Estimates, from a fitted model

# ML-estimated formation enthalpy [eV/atom]; ML-estimated volume per atom V₀ [Å³ per atom]
P2$_{1}$/m Cu$_{0.412}$Ag$_{1.648}$S$_{3}$ is -0.12 20.2
NdKCs$_{2}$Cl$_{6}$ is -2.5 35.6
cupric selenate is -0.8 12.29
PrGa$_{4}$ is -0.52 19.94
LuAgF4 is -3.2 13.64
CaSr(GeO$_{3}$)$_{2}$ is -2.7 13.25
Ru2MgGe is -0.31 14.01
S$_{3}$CrO$_{6}$ is -1.4 14.83
Al$_{21}$Au$_{8}$ is -0.34 17.16
YAs$_{3}$ is -0.77 21.5
Dy$_{2}$Ti$_{5}$Sn$_{3}$S$_{16}$ is -1.4 21.0
Re2Cl is -0.21 17.44
R-3m KLuO$_{2}$ is -3.1 15.27
Si$_{13}$V$_{5}$ is -0.34 13.08
sodium lanthanum oxide is -3.0 15.98
Sr$_{3}$SnH$_{2}$ is -0.64 26.4
HfPb$_{3}$Br$_{4}$Cl$_{12}$ is -1.1 31.5
BeV$_{2}$O$_{6}$ is -2.5 12.45
PdBr5Cl3 is -0.30 30.8
LiSn$_{13}$Pt$_{3}$ is -0.34 23.3
Li$_{9}$TmIn$_{3}$N$_{7}$ is -0.64 10.87
CdFe(SiS3)2 is -0.80 20.6
Cs7Cu3I3Cl10 is -1.6 35.6
Sr$_{3}$SO$_{5}$ is -2.8 15.22
NiTl is 0.05 18.09
I4/mmm Pt2Ge is -0.38 16.20
ZrTiZnO$_{5}$ is -3.1 12.17
KH2BrO is -1.4 17.98
MnAg$_{2}$ is 0.02 16.94
Ba4K2Si8O21 is -3.2 15.43
Fm-3m Sr$_{3}$MgO$_{4}$ is -3.0 15.19
K$_{4}$GaGe$_{2}$As$_{5}$ is -0.48 28.5